Surrogate-model predictions

| compound | symmetry | system | theory | result |
|---|---|---|---|---|
| tungstenite (WS2) | P63/mmc | molybdenum on the tungsten site beside boron at a tungsten site | surrogate HSE06 | binding energy of the neutral pair 0.01 eV |
| ferroelectric orthorhombic HfO2 | - | Fe at a site normally held by Hf and the Nb_Hf substitutional defect side by side | ML-predicted HSE06 | energy lowering upon pairing, Fe_Hf(-2) + Nb_Hf(0) → Fe_Hf–Nb_Hf(-2) 0.16 eV |
| wurtzite AlN | - | Se_N substitution next to interstitial N | surrogate HSE06 | fixed-charge binding energy (q = -2) 2.06 eV |
| β-Ga2O3 | - | N on O's site next to interstitial Na | ML-estimated HSE06 | binding energy (positive if they attract) (N_O(-1) + Na_i(+1) → N_O–Na_i(0)) 0.54 eV |